Pt₃Os on an a-HfSiO₄ substrate, with 2 O/nm² at the interface by ML-r2SCAN meta-GGA (remark: a learned potential made the glass; this method failed a lab check) -> metal gate effective work function 5.6 eV
Au₃Ti on an a-ZrO₂ substrate by ML-r2SCAN meta-GGA (remark: a learned potential made the glass; this method failed a lab check) -> metal gate effective work function 4.1 eV
crystalline Ni3Pt on amorphous Al2O3 with 2 O/nm² between them by ML-r2SCAN meta-GGA (remark: a learned potential made the glass; this method failed a lab check) -> metal gate effective work function 5.4 eV
crystalline TaZrC₂ on an a-ZrO₂ substrate by ML-r2SCAN meta-GGA (remark: a learned potential made the glass; this method failed a lab check) -> metal gate effective work function 3.9 eV
Ag₃Nb on an a-ZrO₂ substrate, with 7 O/nm² at the interface by ML-r2SCAN meta-GGA (remark: a learned potential made the glass; this method failed a lab check) -> metal gate effective work function 5.0 eV
largely disordered Zr3Lu on amorphous ZrO2 by ML-r2SCAN meta-GGA (remark: a learned potential made the glass; this method failed a lab check) -> metal gate effective work function 3.6 eV
NbY on amorphous HfO2 by ML-r2SCAN meta-GGA (remark: a learned potential made the glass; this method failed a lab check) -> metal gate effective work function 3.3 eV
CoRh on an a-SiO₂ substrate by ML-r2SCAN meta-GGA (remark: a learned potential made the glass; this method failed a lab check) -> metal gate effective work function 4.6 eV
largely disordered WY on an a-Al₂O₃ substrate by ML-r2SCAN meta-GGA (remark: a learned potential made the glass; this method failed a lab check) -> metal gate effective work function 3.3 eV
V₃Be on an a-ZrO₂ substrate by ML-r2SCAN meta-GGA (remark: a learned potential made the glass; this method failed a lab check) -> metal gate effective work function 4.0 eV
TiGe on an a-Al₂O₃ substrate by ML-r2SCAN meta-GGA (remark: a learned potential made the glass; this method failed a lab check) -> metal gate effective work function 4.0 eV
LuV on an a-Al₂O₃ substrate by ML-r2SCAN meta-GGA (remark: a learned potential made the glass; this method failed a lab check) -> metal gate effective work function 3.3 eV
crystalline Zn₃W on an a-ZrO₂ substrate by ML-r2SCAN meta-GGA (remark: a learned potential made the glass; this method failed a lab check) -> metal gate effective work function 3.9 eV
LuSn on amorphous SiO2 by ML-r2SCAN meta-GGA (remark: a learned potential made the glass; this method failed a lab check) -> metal gate effective work function 3.7 eV
AuV on an a-HfSiO₄ substrate by ML-r2SCAN meta-GGA (remark: a learned potential made the glass; this method failed a lab check) -> metal gate effective work function 4.5 eV
crystalline NbC on an a-HfSiO₄ substrate, with 7 O/nm² at the interface by ML-r2SCAN meta-GGA (remark: a learned potential made the glass; this method failed a lab check) -> metal gate effective work function 4.5 eV
Mn₃Ta on an a-ZrO₂ substrate by ML-r2SCAN meta-GGA (remark: a learned potential made the glass; this method failed a lab check) -> metal gate effective work function 4.1 eV
Al on an a-ZrO₂ substrate by ML-r2SCAN meta-GGA (remark: a learned potential made the glass; this method failed a lab check) -> metal gate effective work function 3.7 eV
crystalline Nb₃ScN₄ on an a-ZrO₂ substrate by ML-r2SCAN meta-GGA (remark: a learned potential made the glass; this method failed a lab check) -> metal gate effective work function 3.6 eV
RuTa on an a-ZrO₂ substrate, with 2 O/nm² at the interface by ML-r2SCAN meta-GGA (remark: a learned potential made the glass; this method failed a lab check) -> metal gate effective work function 4.1 eV
Pb₃Zn on an a-HfSiO₄ substrate by ML-r2SCAN meta-GGA (remark: a learned potential made the glass; this method failed a lab check) -> metal gate effective work function 4.2 eV
CdNi on amorphous ZrO2 by ML-r2SCAN meta-GGA (remark: a learned potential made the glass; this method failed a lab check) -> metal gate effective work function 3.9 eV
W₃Au on an a-ZrO₂ substrate, with 2 O/nm² at the interface by ML-r2SCAN meta-GGA (remark: a learned potential made the glass; this method failed a lab check) -> metal gate effective work function 4.3 eV
BaTi on an a-HfSiO₄ substrate, with 2 O/nm² at the interface by ML-r2SCAN meta-GGA (remark: a learned potential made the glass; this method failed a lab check) -> metal gate effective work function 3.6 eV
NiRh on an a-ZrO₂ substrate by ML-r2SCAN meta-GGA (remark: a learned potential made the glass; this method failed a lab check) -> metal gate effective work function 4.6 eV
crystalline IrTa on amorphous Al2O3 by ML-r2SCAN meta-GGA (remark: a learned potential made the glass; this method failed a lab check) -> metal gate effective work function 4.4 eV
Fe₃Nb on an a-SiO₂ substrate by ML-r2SCAN meta-GGA (remark: a learned potential made the glass; this method failed a lab check) -> metal gate effective work function 4.1 eV
AuCr on an a-HfO₂ substrate by ML-r2SCAN meta-GGA (remark: a learned potential made the glass; this method failed a lab check) -> metal gate effective work function 4.2 eV
Pt₃Sn on an a-HfO₂ substrate by ML-r2SCAN meta-GGA (remark: a learned potential made the glass; this method failed a lab check) -> metal gate effective work function 4.8 eV
Ru3Rh on amorphous HfO2 by ML-r2SCAN meta-GGA (remark: a learned potential made the glass; this method failed a lab check) -> metal gate effective work function 4.5 eV
CrTi on amorphous HfSiO4 by ML-r2SCAN meta-GGA (remark: a learned potential made the glass; this method failed a lab check) -> metal gate effective work function 3.9 eV
GaSc on an a-HfO₂ substrate by ML-r2SCAN meta-GGA (remark: a learned potential made the glass; this method failed a lab check) -> metal gate effective work function 3.4 eV